These calculated values have been blurred a little, so none is exact

With approximate r2SCAN, we obtain for interstitially diffusing Ru with charge +2 in bixbyite Sc2O3 (remark: At the highest saddle the closed shell isn't the lowest electronic state; If the spin changes on the way, to 2 unpaired electrons, the barrier in r2SCAN could be as low as 3.01 eV; If the spin changes on the way, to 2 unpaired electrons, the barrier in HSE06 could be as low as 3.08 eV) a migration barrier (in all three dimensions) of 3.51 eV. Calculations on Sn in interstitial configuration carrying total charge +4 in Y3Al5O12 (garnet) with approximate HSE06 (remark: r2SCAN's barrier changed by -0.30 eV from the smaller supercell to the larger, so it may not be converged in the cell's size; In r2SCAN a form with the displaced host atom further from the guest, or the host further rearranged, lies up to 0.2 eV below the lowest compact form) yield a migration energy (in all three dimensions) of 1.99 eV. Calculations on Cl_int^+1 in MoS2 [P63/mmc] (bulk 2H) with approximate r2SCAN yield a migration enthalpy (within the (0 0 1) plane) of 0.28 eV. With approximate r2SCAN, we obtain for vacancy-mediated Ge diffusion in C [Fd-3m] (diamond-cubic, on C's site, paired with a vacancy of C, charge -2) a long-range migration barrier (in all three dimensions) of 8.74 eV.